# A fitted model's guesses (not first-principles results)

ML-r²SCAN+rVV10 gives a (210) slab of lanthanum manganese indium sulfide (LaMnInS₃) (Pnma) an ionization potential of 4.66 eV.
ML-r²SCAN+rVV10 gives the (10-1) surface of NpI2Br2 (P2/m) an ionization potential of 6.60 eV.
ML-DFT-r2SCAN predicts that the (001) surface of Hf24GeSi7O64 (P-42m) has an ionization potential of 7.41 eV.
ML-r²SCAN+rVV10 predicts that a (211) slab of silver magnesium tin sulfide (Ag₂MgSnS₄) (I4̄2m) has an ionization potential of 5.82 eV.